Estimates for ideal, clean interfaces

crystal  functional  remark  work of separation [J/m²]
pyrochlore calcium pyroniobate (110) with a pyrochlore bismuth iridate (110) overlayer  ML-estimated r²SCAN+rVV10  this method failed a lab check: work of separation  2.39
tetragonal pentaniobium trisilicide (110) with a hexagonal BaAg5 (0001) overlayer  ML-estimated r²SCAN+rVV10  -  2.46